Within ML-r2SCAN+rVV10, amorphous Si28S31In41 (remark: a learned potential made the glass) is found to have a dens. of 4.5 g/cm³.
Within ML-DFT-r2SCAN, the (010) surface of YAl6Si18O2N30 (P1) (from the bulk band edges) is found to have an ionization energy of 5.4 eV.
Within ML-DFT-r2SCAN, CsPd<sub>2</sub>Se<sub>3</sub> (R-3m, rhombohedral) is found to have a predicted band-gap energy of 0.9 eV.
Within ML-r2SCAN+rVV10 with HSE06 band edges, the InSe(0001) (P6<sub>3</sub>/mmc)/MoO<sub>3</sub>(100) (Pnma) heterojunction is found to have a valence band step from MoO<sub>3</sub> to InSe of 3.0 eV.
I4/mmm BaO2(001) on Pnma Ca2Sn(100) was studied in ML-r2SCAN+rVV10 with HSE06 band edges, where its valence band step from Ca<sub>2</sub>Sn to BaO<sub>2</sub> equals -3.2 eV.
Within ML-DFT-r2SCAN, a Ti<sub>3</sub>Fe electrode on a-HfO<sub>2</sub>, with 7 interfacial O atoms per nm² (remark: a learned potential made the glass; this method failed a lab check) is found to have a Φ<sub>m</sub>,eff of 3.6 eV.
A V<sub>Rh</sub><sup>0</sup> center in Y<sub>4</sub>Rh<sub>7</sub>Sb<sub>6</sub> (Im-3m, cubic) (μ_Rh at the Rh-rich limit) was studied in ML-r2SCAN+rVV10, where its energy of formation equals 1.0 eV.
Within ML-DFT-r2SCAN, TiAl4Zn7PdRu (I4mm) is found to have a mean linear CTE at 300 K of 14 ppm/°C.